| formula | space group | case | method | result |
|---|---|---|---|---|
| Zr$_2$Co$_3$Cu | P6$_3$/mmc, hexagonal | - | ML-r²SCAN | width of the hyperbolic region 0.000 eV |
| Cu3CaSn4O12 | Pmmm | - | ML-r²SCAN | density 6.58 g cm⁻³ |
| Mg$_{14}$ZnH | P4/mmm, tetragonal | - | ML-r²SCAN | product of resistivity and electron mean free path along the most favourable axis 11.7 ×10⁻¹⁶ Ω m² |
| PdSn$_2$As$_3$ | Cc, monoclinic | - | ML-r2SCAN+rVV10 | elastic tensor component C$_{11}$ 101 GPa |
| Gd2Hf2O7 | Fd-3m | - | ML-r²SCAN | phonon contribution to the Helmholtz free energy (T = 600 K) -78 meV per atom |
| CaBi$_4$Se$_7$ | Cm, monoclinic | - | ML-r2SCAN+rVV10 shifted to the HSE06 gap | refractive index at 589 nm 4.73 |
| NiAl3O6 | R3 | at 300 K | ML-r2SCAN+U | κ$_{ph}$ ∥ c 20.2 W m⁻¹ K⁻¹ |
| Rb$_9$Y$_6$Np$_2$FeS$_{18}$ | Immm, orthorhombic | - | ML-r2SCAN+rVV10 shifted to the HSE06 gap | lowest photon energy with direct absorption coefficient α$_{dir}$ ≥ 1 μm⁻¹ 2.09 eV |